# Properties predicted by machine learning for materials that may not exist

With ML-r2SCAN on a learned potential's paths, we obtain for N migration by the vacancy mechanism in BaHf3N4 (P63/mmc) (path: the easiest) an Em of 2.63 eV.
With ML-r2SCAN on a learned potential's paths, we obtain for migration of the zinc interstitial in cubic ordered Mg₀.₂₅Zn₀.₇₅Se (P4̄3m) (ion charge: 2, path: the easiest) an Em of 0.65 eV.
Calculations on oxygen vacancy diffusion in cubic AlYO₃ (Pm3̄m) (ion charge: -2, path: the easiest) with ML-r2SCAN on a learned potential's paths yield an Em of 0.47 eV.
With ML-r2SCAN on a learned potential's paths, we obtain for oxygen vacancy diffusion in hexagonal AlInSr₂O₅ (P6₃/mmc) (ion charge: -2, path: the easiest) an Em of 0.62 eV.
With ML-r2SCAN on a learned potential's paths, we obtain for migration of the lithium interstitial in orthorhombic Mo₃LiCsO₁₀ (Pnma) (ion charge: 1, path: the easiest) an Em of 0.52 eV.
With ML-r2SCAN on a learned potential's paths, we obtain for zinc vacancy diffusion in cubic Zn₇Sn (Fm3̄m) (path: the easiest) an Em of 0.21 eV.
Calculations on O migration by the vacancy mechanism in PO2 (Pnma) (charge: -2, path: the easiest) with ML-r2SCAN+U on a learned potential's paths yield an Em of 0.67 eV.
With ML-r2SCAN on a learned potential's paths, we obtain for lutetium vacancy diffusion in cubic In₅Lu₃S₁₂ (Ia3̄d) (ion charge: 3, path: the easiest) an Em of 1.90 eV.
Calculations on Ca migration by the vacancy mechanism in Ca4Bi2O (I4/mmm) (charge: 2, path: the easiest) with ML-r2SCAN+rVV10 on a learned potential's paths yield an Em of 0.95 eV.
Calculations on bismuth vacancy diffusion in monoclinic Bi₆Ti₂As₄S₃O₂₉ (P2/c) (ion charge: 3, path: the easiest) with ML-HSE06 on a learned potential's paths yield an Em of 2.23 eV.
With ML-r2SCAN on a learned potential's paths, we obtain for molybdenum vacancy diffusion in rhombohedral Mo₂V₂Ta (R3̄m) (path: the easiest) an Em of 1.77 eV.
Calculations on oxygen vacancy diffusion in monoclinic TaAuO₃ (C2/m) (ion charge: -2, path: the easiest) with ML-HSE06 on a learned potential's paths yield an Em of 1.05 eV.
With ML-r2SCAN on a learned potential's paths, we obtain for migration of the silicon interstitial in orthorhombic CaSiN₂ (ion charge: 3, path: the easiest) an Em of 0.93 eV.
With ML-HSE06 on a learned potential's paths, we obtain for arsenic vacancy diffusion in monoclinic AsSbSe₃ (P2/m) (ion charge: 3, path: the easiest) an Em of 1.02 eV.
With ML-r2SCAN on a learned potential's paths, we obtain for strontium vacancy diffusion in orthorhombic Pd₂Sr₂Si (Fdd2) (path: the easiest) an Em of 0.53 eV.
With ML-r2SCAN on a learned potential's paths, we obtain for migration of the hydrogen interstitial in cubic Y₆Al₂CH (Fm3̄m) (path: the easiest) an Em of 0.90 eV.
With ML-r2SCAN on a learned potential's paths, we obtain for migration of the beryllium interstitial in cubic BeSe (F4̄3m) (ion charge: 2, path: the easiest) an Em of 0.55 eV.
Calculations on Hg migration by the vacancy mechanism in Cs4HgP2S8 (I4/mmm) (charge: 2, path: the easiest) with ML-HSE06 on a learned potential's paths yield an Em of 0.89 eV.
With ML-r2SCAN on a learned potential's paths, we obtain for iridium vacancy diffusion in tetragonal Ir₄Pd (I4/m) (path: the easiest) an Em of 2.39 eV.
Calculations on phosphorus vacancy diffusion in monoclinic Tl₂Sb₂O₉P₂ (P2₁) (ion charge: 2, path: the easiest) with ML-r2SCAN on a learned potential's paths yield an Em of 1.70 eV.
Calculations on platinum vacancy diffusion in hexagonal Pt₂IrTi (P6̄m2) (path: the easiest) with ML-r2SCAN on a learned potential's paths yield an Em of 1.98 eV.
With ML-r2SCAN on a learned potential's paths, we obtain for migration of the copper interstitial in orthorhombic BCuCrS₃ (Cmcm) (ion charge: 1, path: the easiest) an Em of 0.29 eV.
With ML-HSE06 on a learned potential's paths, we obtain for silicon vacancy diffusion in orthorhombic Zn₂SiS₂ (Pmn2₁) (ion charge: 2, path: the easiest) an Em of 1.42 eV.
Calculations on silver vacancy diffusion in tetragonal Cr₂ScAgO₈ (I4̄m2) (ion charge: 1, path: the easiest) with ML-HSE06 on a learned potential's paths yield an Em of 1.52 eV.
With ML-r2SCAN on a learned potential's paths, we obtain for migration of the fluorine interstitial in trigonal Ca₂CN₂F₂ (P3̄m1) (ion charge: -1, path: the easiest) an Em of 0.30 eV.
Calculations on platinum vacancy diffusion in monoclinic Pt₂BaS₄ (P2₁/m) (ion charge: 1, path: the easiest) with ML-r2SCAN on a learned potential's paths yield an Em of 1.60 eV.
With ML-HSE06 on a learned potential's paths, we obtain for Ge migration by the interstitial mechanism in Ac2Ge2O7 (P212121) (charge: 2, path: the easiest) an Em of 0.73 eV.
With ML-r2SCAN on a learned potential's paths, we obtain for Co migration by the vacancy mechanism in Ca6Co7Ag5 (P4/mmm) (path: the easiest) an Em of 1.20 eV.
Calculations on oxygen vacancy diffusion in tetragonal TiSr₂O₄ (I4/mmm) (ion charge: -2, path: the easiest) with ML-HSE06 on a learned potential's paths yield an Em of 0.62 eV.
With ML-HSE06 on a learned potential's paths, we obtain for radium vacancy diffusion in monoclinic Re₄NaRa₃O₁₆ (P2₁/c) (ion charge: 1, path: the easiest) an Em of 1.45 eV.
Calculations on iridium vacancy diffusion in orthorhombic Ir₂Mn (Pnma) (path: the easiest) with ML-r2SCAN on a learned potential's paths yield an Em of 2.12 eV.
Calculations on migration of the germanium interstitial in cubic BeGe₃ (Pm3̄m) (path: the easiest) with ML-r2SCAN on a learned potential's paths yield an Em of 0.14 eV.